# A fitted model's guesses (not simulated directly)

Q: What does ML-DFT-r2SCAN give for MgSeO4·2H2O (I-43d)?
A: The effective hole mass is 10 m_e.

Task: estimate the ML-r2SCAN+U result for Rb4Ti3Tl4CoF24 (Imma).
Answer: effective hole mass 8 m_e

Task: estimate the ML-r2SCAN+U result for cubic Fe2S2O7 (Fm-3m).
Answer: effective hole mass 21 m_e

Task: estimate the ML-DFT-r2SCAN result for rhombohedral BiCuTiO4 (R3).
Answer: effective hole mass 6 m_e